| Compound | Functional | Remark | Interface separation energy [J m⁻²] |
|---|---|---|---|
| F-43m InAs(110) on Pbam PbZrO3(001) | ML-r²SCAN+rVV10 | this method failed a lab check | 0.68 |
| Xe(100) [Fm-3m]/SrBi2Ta2O9(100) [Cmc2_1] | ML-r²SCAN+rVV10 | this method failed a lab check | 0.17 |
| Fd-3m TiW(100) [bcc (100)] on Pnnm NiSb2(110), fit 4 | ML-r²SCAN+rVV10 | this method failed a lab check | 3.08 |
| Hf3Te2(001) [I4/mmm]/Ir3Si(001) [I4/mcm] | ML-r²SCAN+rVV10 | this method failed a lab check | 1.79 |
| Ibam SiSe2(010) on I4/mcm SrS2(112) | ML-r²SCAN+rVV10 | this method failed a lab check | 0.29 |
| InS(100) [Pnnm]/Bi4Si3O12(110) [I-43d] | ML-r²SCAN+rVV10 | this method failed a lab check | 0.50 |
| NaCl(100) [Fm-3m]/CuAl2(110) [I4/mcm], lattice match 2 | ML-r²SCAN+rVV10 | this method failed a lab check | 0.36 |
| BaMg2As2(0001) [P-3m1]/SrAu2O4(100) [I4_1/a] | ML-r²SCAN+rVV10 | this method failed a lab check | 2.69 |
| GeO2(110) [P4_2/mnm]/BaO2(001) [I4/mmm] | ML-r²SCAN+rVV10 | this method failed a lab check | 0.47 |
| SrIn2P2(0001) [P6_3/mmc]/CeO2(111) [Fm-3m] | ML-r²SCAN+rVV10 | this method failed a lab check | 1.28 |
| SrTiO3(100) [Pm-3m]/NaBr(100) [Fm-3m] | ML-r²SCAN+rVV10 | this method failed a lab check | 0.78 |
| R-3m PdCoO2(0001) on P-3m1 HfS2(0001) | ML-r²SCAN+rVV10 | this method failed a lab check | 2.16 |
| Co2B(101) [I4/mcm]/Sb2Te2Se(0001) [R-3m] | ML-r²SCAN+rVV10 | this method failed a lab check | 1.52 |
| Mg4Nb2O9(0001) [P-3c1]/BaMg2Bi2(0001) [P-3m1] | ML-r²SCAN+rVV10 | this method failed a lab check | 1.39 |
| Fe2O3(0001) [R-3c]/Mg4Nb2O9(0001) [P-3c1] | ML-r²SCAN+rVV10 | this method failed a lab check | 2.83 |
| NbAs2(001) [C2/m]/Mn5Ge3(10-10) [P6_3/mcm] | ML-r²SCAN+rVV10 | this method failed a lab check | 2.75 |
| Fm-3m ScB12(110) on F-43m BN(100) | ML-r²SCAN+rVV10 | this method failed a lab check | 4.31 |
| Im-3m W(110) on P4/nmm NdOCl(001) | ML-r²SCAN+rVV10 | this method failed a lab check | 0.62 |
| PrMg(100) [Pm-3m]/Cu(100) [Fm-3m], lattice match 4 | ML-r²SCAN+rVV10 | this method failed a lab check | 2.38 |
| Cu2HgSiTe4(103) [I-42m]/Rb2SnCl6(100) [Fm-3m] | ML-r²SCAN+rVV10 | this method failed a lab check | 0.17 |
| KF(100) [Fm-3m]/TbAs(100) [Fm-3m] | ML-r²SCAN+rVV10 | this method failed a lab check | 0.51 |
| SrN6(001) [Fddd]/Cu2MgSiS4(110) [Pmn2_1] | ML-r²SCAN+rVV10 | this method failed a lab check | 0.40 |
| Cr(111) [Im-3m]/K2SO4(010) [Pnma] | ML-r²SCAN+rVV10 | this method failed a lab check | 0.80 |
| Sb(0001) [R-3m]/KNdTe2(0001) [R-3m] | ML-r²SCAN+rVV10 | this method failed a lab check | 0.22 |
| RbSmS2(0001) [R-3m]/MoO3(100) [Pnma] | ML-r²SCAN+rVV10 | this method failed a lab check | 0.49 |
| AcH2(110) [Fm-3m]/BaTiO3(100) [P4mm] | ML-r²SCAN+rVV10 | this method failed a lab check | 2.20 |
| Sn(110) [I4_1/amd]/Pd2Si(0001) [P-62m] | ML-r²SCAN+rVV10 | this method failed a lab check | 2.18 |
| Bi2Se3(0001) [R-3m]/PdCu3(111) [Pm-3m], lattice match 3 | ML-r²SCAN+rVV10 | this method failed a lab check | 1.21 |
| Er2O2Se(0001) [P-3m1]/AlInSb2(112) [P-4m2] [zincblende (110)] | ML-r²SCAN+rVV10 | this method failed a lab check | 0.54 |
| C(0001) [P6_3/mmc]/BaZnOS(010) [Cmcm] | ML-r²SCAN+rVV10 | this method failed a lab check | 0.28 |
| Pm-3m RuAl(100) on Pbca ZnSb(010) | ML-r²SCAN+rVV10 | this method failed a lab check | 3.75 |
| NbGe2(10-10) [P6_222]/Nb2AlC(0001) [P6_3/mmc] | ML-r²SCAN+rVV10 | this method failed a lab check | 4.28 |